Machine-learning estimates, not calculations

We ran estimated r²SCAN+rVV10 on the CoSn$_2$(100)/WTe$_2$(001) interface and found that its ideal work of separation (W$_{sep}$) is 0.46 J m⁻².

When the Ti$_3$AlC$_2$(0001)/HoHg(111) interface is calculated with estimated r²SCAN+rVV10, the ideal work of separation (W$_{sep}$) is 3.06 J m⁻².

When the PrMg(100)/HfW$_2$(100) interface is calculated with estimated r²SCAN+rVV10, the ideal work of separation (W$_{sep}$) is 3.57 J m⁻².

When the Hf$_3$Te$_2$(001)/BaAg$_5$(11$\bar{2}$1) interface is calculated with estimated r²SCAN+rVV10, the ideal work of separation (W$_{sep}$) is 0.78 J m⁻².

We ran estimated r²SCAN+rVV10 on the YB$_4$(001)/K$_3$OI(110) interface (remark: this method failed a lab check: work of separation) and found that its ideal work of separation (W$_{sep}$) is 0.61 J m⁻².

When the Sr$_3$SnO(100)/Ni$_2$B(110) interface is calculated with estimated r²SCAN+rVV10, the ideal work of separation (W$_{sep}$) is 2.52 J m⁻².

When the HoN(100)/WSe$_2$(0001) interface is calculated with estimated r²SCAN+rVV10, the ideal work of separation (W$_{sep}$) is 0.46 J m⁻².

We ran estimated r²SCAN+rVV10 on Pm-3m ZrRh3(111) on Pbcn MgNb2O6(100) (remark: this method failed a lab check: work of separation) and found that its ideal work of separation (W$_{sep}$) is 1.68 J m⁻².